compound; functional; remark; work of adhesion (limited to the metal's work of cohesion) [J/m^2]
Ag(111) deposited on SrMoO3(110) (cubic perovskite type); ML-r2SCAN+rVV10; this method failed a lab check; 1.1
Sn(100) deposited on BAs(110) (zinc blende type); ML-r2SCAN+rVV10; this method failed a lab check; 1.0
Tl(0001) on HfSiO4(100) (zircon structure); ML-r2SCAN+rVV10; this method failed a lab check; 0.48
CuAu(101) deposited on SiO2(0001) (quartz structure); ML-r2SCAN+rVV10; this method failed a lab check; 0.32
Pt(111) deposited on Si-terminated La2SiO5(010) (X1 oxyorthosilicate type); ML-r2SCAN+rVV10; this method failed a lab check; 1.0
Cd(0001) on NaCl(110) (rock salt structure); ML-r2SCAN+rVV10; this method failed a lab check; 0.34
Zr(0001) deposited on B2O3(01−11) (trigonal boria type); ML-r2SCAN+rVV10; this method failed a lab check; 1.2
Li(110) deposited on YAlO3(010) (orthorhombic perovskite type); ML-r2SCAN+rVV10; this method failed a lab check; 1.2
Ir(111) deposited on Y2O3(110) (bixbyite type); ML-r2SCAN+rVV10; this method failed a lab check; 1.5
Tl(0001) on Sc2O3(110) (bixbyite structure); ML-r2SCAN+rVV10; this method failed a lab check; 0.6
Pb(111) on VC(110) (rock salt structure); ML-r2SCAN+rVV10; this method failed a lab check; 0.9
Sb(0001) deposited on LaOCl(001) (matlockite type); ML-r2SCAN+rVV10; this method failed a lab check; 0.22
Al(001) deposited on YF3(001) (β-YF3 type); ML-r2SCAN+rVV10; this method failed a lab check; 0.5
Pt(111) on LiNbO3(11−20) (lithium niobate structure); ML-r2SCAN+rVV10; this method failed a lab check; 1.1
Co(0001) deposited on MgTiO3(10−14) (ilmenite type); ML-r2SCAN+rVV10; this method failed a lab check; 1.2
Ta(110) deposited on IrO2(110) (rutile type); ML-r2SCAN+rVV10; this method failed a lab check; 5